Calculated results with some random noise added

| Compound | Symmetry | System | Functional | Remark | Result |
|---|---|---|---|---|---|
| bixbyite Y$_{2}$O$_{3}$ | - | calcium–hafnium defect pair (Ca$_\text{Y}$–Hf$_\text{Y}$) | approximate DFT-HSE06 | - | (-1/0) charge transition level below the CBM -0.43 eV |
| 4H-SiC | - | germanium–magnesium defect pair (Ge$_\text{Si}$–Mg$_\text{Si}$) | approximate DFT-HSE06 | - | pairing energy (Ge$_\text{Si}$ (q = 0) + Mg$_\text{Si}$ (q = -1) -> (Ge$_\text{Si}$–Mg$_\text{Si}$) (q = -1), energy cost of separating the pair) -0.51 eV |
| monoclinic HfO$_{2}$ | - | carbon–tantalum defect pair (C$_\text{O}$–Ta$_\text{Hf}$) | approximate DFT-HSE06 | - | pairing energy (C$_\text{O}$ (q = +2) + Ta$_\text{Hf}$ (q = +1) -> (C$_\text{O}$–Ta$_\text{Hf}$) (q = +3), energy cost of separating the pair) 0.29 eV |
| corundum Al$_{2}$O$_{3}$ | R$\bar{3}$c, no. 167 | diffusion of interstitial silver, singly positive | approximate DFT-r2SCAN | - | migration energy for two-dimensional diffusion in the (0 0 1) plane 1.64 eV |
| zinc-blende GaAs | F-43m | As on Ga's site next to Ga on As's site | approximate DFT-HSE06 | - | pairing energy (As$_\text{Ga}$ (q = +1) + Ga$_\text{As}$ (q = -1) -> (As$_\text{Ga}$–Ga$_\text{As}$) (q = 0), energy cost of separating the pair) 2.27 eV |
| wurtzite AlN | P6$_{3}$mc, no. 186 | germanium–vacancy defect pair (Ge$_\text{Al}$–V$_\text{N}$) | approximate DFT-HSE06 | - | pairing energy (neutral defects, energy cost of separating the pair) 2.69 eV |
| beta-Si3N4 | P63/m | Al on Si's site next to Si on N's site | approximate DFT-HSE06 | - | pairing energy (Fermi energy at mid-gap, energy cost of separating the pair) 0.14 eV |
| diamond cubic Si | - | gold–boron defect pair (Au$_\text{Si}$–B$_\text{Si}$) | approximate DFT-HSE06 | - | (-1/0) charge transition level above the VBM 0.44 eV |
| wurtzite GaN | - | boron–fluorine defect pair (B$_\text{Ga}$–F$_\text{i}$) | approximate DFT-HSE06 | B_Ga–F_i(+1) can rearrange into a lower defect; B_Ga–F_i can rearrange into a lower defect; the host may rearrange around B_Ga–F_i(+1); F_i can rearrange into a lower defect | pairing energy (B$_\text{Ga}$ (q = 0) + F$_\text{i}$ (q = +1) -> (B$_\text{Ga}$–F$_\text{i}$) (q = +1), energy cost of separating the pair) 0.71 eV |
| monoclinic ZrO$_{2}$ | - | fluorine–niobium defect pair (F$_\text{O}$–Nb$_\text{Zr}$) | approximate DFT-HSE06 | - | pairing energy (Fermi energy at the conduction band edge, energy cost of separating the pair) 0.06 eV |
| β-Ga$_{2}$O$_{3}$ | - | hydrogen–oxygen defect pair (H$_\text{i}$–O$_\text{i}$) | approximate DFT-HSE06 | - | (+1/+2) charge transition level above the VBM 0.76 eV |
| zinc blende GaSb | F$\bar{4}$3m, no. 216 | diffusion of interstitial silicon, doubly positive | approximate DFT-r2SCAN | - | E$_{mig}$ for 3D diffusion 1.47 eV |
| alpha-quartz SiO$_{2}$ | - | aluminum–hafnium defect pair (Al$_\text{Si}$–Hf$_\text{Si}$) | approximate DFT-HSE06 | - | pairing energy (Al$_\text{Si}$ (q = 0) + Hf$_\text{Si}$ (q = 0) -> (Al$_\text{Si}$–Hf$_\text{Si}$) (q = 0), energy cost of separating the pair) 0.03 eV |
| ZrHfO$_{4}$ | Pc, no. 7 | lanthanum–titanium defect pair (La$_\text{Hf}$–Ti$_\text{Hf}$), alloy with ordered site occupancy | approximate DFT-HSE06 | the host may rearrange around La_Hf–Ti_Hf(+1); the host may rearrange around La_Hf–Ti_Hf(+2) | (+1/+2) charge transition level below the CBM 5.2 eV |
| wurtzite ZnO | P6$_{3}$mc, no. 186 | magnesium–hydrogen defect pair (Mg$_\text{Zn}$–H$_\text{i}$) | approximate DFT-HSE06 | - | pairing energy (neutral defects, energy cost of separating the pair) -0.03 eV |
| 2H-MoS$_{2}$ | P6$_{3}$/mmc, no. 194 | sulfur divacancy (V$_\text{S}$–V$_\text{S}$) | approximate DFT-HSE06 | - | (-1/0) charge transition level above the VBM 1.49 eV |